Estimates, from a fitted model

ML-estimated heat conductivity [W/(m K)]
Ca3TlSb7Mn6, 2.2
Te2Sn, 1.7
BiAg2H5, 3.1
BrF, 1.3
Ca2ReI4O10, 1.3
VPtO4F, 3.3
Cl3Cs3I6La2, 0.46
HfBaSb, 3.2
Ba1.812H2.618Br0.75Cl0.25, 1.7
CeAgS2 (space group P21/c), 1.0
RbAgSe, 0.9
VMnSe3, 1.9
NaZnInO4, 4.9
YbCa2Sb2, 1.8
TbRh4Ir12, 44
Ba3Al2O6, 2.0